# Predictions of a model fitted to DFT for real and hypothetical materials (not calculations)

With ML-r2SCAN shifted to the HSE06 gap, we obtain for GdFeCu2O2S2 (P-4) a η$_{max}$ of an ideal 0.5 μm thick solar cell (direct transitions only) of 26.0 %.
With ML-r2SCAN+rVV10 shifted to the HSE06 gap, we obtain for C$_{18}$H$_{10}$N$_4$O$_4$Mg (P$\bar{1}$) a η$_{max}$ of an ideal 0.5 μm thick solar cell (direct transitions only) of 1.2 %.
Calculations on ZnPr$_2$O$_4$ (Fd$\bar{3}$m) with ML-r2SCAN+U shifted to the HSE06 gap yield a η$_{max}$ of an ideal 0.5 μm thick solar cell (direct transitions only) of 0.2 %.
Calculations on SrZr$_2$F$_{10}$ (C2/c) with ML-r2SCAN shifted to the HSE06 gap yield a η$_{max}$ of an ideal 0.5 μm thick solar cell (direct transitions only) of 0.0 %.